At the ML-DD-r2SCANH with spin-orbit coupling level, HfZrSn₄P₄N₄ (space group R3̄) shows an Eg^dir − Eg (DD-r2SCANH) of 0.227 eV.
According to ML-DD-r2SCANH with spin-orbit coupling, Mg2Cu2S3O8 (space group C2/m) has an Eg^dir − Eg (DD-r2SCANH) of 0.058 eV.
According to ML-DD-r2SCANH with spin-orbit coupling, MgHgGe₂Sb₄ (space group I4̄) has an Eg^dir − Eg (DD-r2SCANH) of 0.004 eV.
According to ML-DD-r2SCANH with spin-orbit coupling, GaBi3Sb4PbO17 (space group R3m) has an Eg^dir − Eg (DD-r2SCANH) of 0.183 eV.